Estimates for ideal, clean interfaces

cubic PdGa (100) with a tetragonal indium (001) overlayer; ML-estimated r2SCAN+rVV10; work of separation: 1.69 J/m²
monoclinic tantalum oxynitride (100) with a cubic niobium-tin (100) overlayer; ML-estimated r2SCAN+rVV10 (remark: this method failed a lab check: work of separation); work of separation: 2.94 J/m²